{"compound": "monoclinic Zn3Sn3Ir4Rh2O18", "space_group": "P2_1, no. 4", "method": "ML-r²SCAN", "mean linear thermal expansion at 300 K [ppm/K]": 5.1}
{"compound": "orthorhombic MgAu3Pb5 intermetallic", "space_group": "Imm2, no. 44", "method": "ML-r2SCAN, quasi-harmonic to first order", "mean linear thermal expansion at 300 K by r2SCAN [10⁻⁶/K]": 17.8}
{"compound": "Mn6Si5", "space_group": "Ibam", "method": "ML-r2SCAN, quasi-harmonic to first order", "mean linear thermal expansion at 300 K by r2SCAN [10⁻⁶/K]": 11.3}
{"compound": "hexagonal manganese aluminum germanide MnAl2Ge", "space_group": "P6_3/mmc, no. 194", "method": "ML-r2SCAN, quasi-harmonic to first order", "mean linear thermal expansion at 300 K by r2SCAN [10⁻⁶/K]": 13.9}
{"compound": "Zr2TaPbC2", "space_group": "P63/mmc", "method": "ML-r2SCAN, quasi-harmonic to first order", "mean linear thermal expansion at 300 K by r2SCAN [10⁻⁶/K]": 7.0}
{"compound": "triclinic TiSn2P2O11", "space_group": "P-1, no. 2", "method": "ML-r²SCAN", "mean linear thermal expansion at 300 K [ppm/K]": 4.6}
{"compound": "La10Mg2SeS20", "space_group": "P3m1", "method": "ML-r²SCAN", "mean linear thermal expansion at 300 K [ppm/K]": 12.0}
{"compound": "monoclinic Ag2SbPS4", "space_group": "Cm, no. 8", "method": "ML-r2SCAN+rVV10", "mean linear thermal expansion at 300 K [ppm/K]": 13.3}
{"compound": "orthorhombic hafnium tin oxide HfSn7O16", "space_group": "Immm, no. 71", "method": "ML-r²SCAN", "mean linear thermal expansion at 300 K [ppm/K]": 3.4}
{"compound": "tetragonal TiVIn2 intermetallic", "space_group": "P4/mmm, no. 123", "method": "ML-r2SCAN, quasi-harmonic to first order", "mean linear thermal expansion at 300 K by r2SCAN [10⁻⁶/K]": 12.2}
{"compound": "monoclinic LaSiC6", "space_group": "P2/m, no. 10", "method": "ML-r²SCAN", "mean linear thermal expansion at 300 K [ppm/K]": 6.9}
{"compound": "MnSn", "space_group": "Pm-3m", "method": "ML-r²SCAN", "mean linear thermal expansion at 300 K [ppm/K]": 26.1}
{"compound": "magnesioferrite (magnesium ferrite)", "method": "ML-r2SCAN, quasi-harmonic to first order", "mean linear thermal expansion at 300 K by r2SCAN [10⁻⁶/K]": 6.7}
{"compound": "hexagonal NiAuSn intermetallic", "space_group": "P6_3/mmc, no. 194", "method": "ML-r2SCAN, quasi-harmonic to first order", "mean linear thermal expansion at 300 K by r2SCAN [10⁻⁶/K]": 18.2}
{"compound": "orthorhombic vanadium dioxide (VO2)", "space_group": "Pmn2_1, no. 31", "method": "ML-r2SCAN, quasi-harmonic to first order", "mean linear thermal expansion at 300 K by r2SCAN [10⁻⁶/K]": 6.5}
{"compound": "Cr2Pd2Pt", "space_group": "I4/mmm", "method": "ML-r²SCAN", "mean linear thermal expansion at 300 K [ppm/K]": 11.7}
{"compound": "BaSb2", "space_group": "P21/c", "method": "ML-r2SCAN, quasi-harmonic to first order", "mean linear thermal expansion at 300 K by r2SCAN [10⁻⁶/K]": 16.9}
{"compound": "rhombohedral La4CN", "space_group": "R-3m, no. 166", "method": "ML-r2SCAN+rVV10", "mean linear thermal expansion at 300 K [ppm/K]": 8.3}
{"compound": "trigonal K2Sn2Si2O7", "space_group": "P-3m1, no. 164", "method": "ML-r²SCAN", "mean linear thermal expansion at 300 K [ppm/K]": 12.2}
{"compound": "orthorhombic VNiRh intermetallic", "space_group": "Pnma, no. 62", "method": "ML-r2SCAN, quasi-harmonic to first order", "mean linear thermal expansion at 300 K by r2SCAN [10⁻⁶/K]": 9.5}
{"compound": "LaTi4N6", "space_group": "Cmcm", "method": "ML-r2SCAN, quasi-harmonic to first order", "mean linear thermal expansion at 300 K by r2SCAN [10⁻⁶/K]": 8.0}
{"compound": "In2GaN3", "space_group": "Cmc21", "method": "ML-r2SCAN, quasi-harmonic to first order", "mean linear thermal expansion at 300 K by r2SCAN [10⁻⁶/K]": 4.1}
{"compound": "Zr3AuC", "space_group": "Pm-3m", "method": "ML-r²SCAN", "mean linear thermal expansion at 300 K [ppm/K]": 6.2}
{"compound": "Li2In2GePd6Au4", "space_group": "I-42m", "method": "ML-r2SCAN, quasi-harmonic to first order", "mean linear thermal expansion at 300 K by r2SCAN [10⁻⁶/K]": 17.3}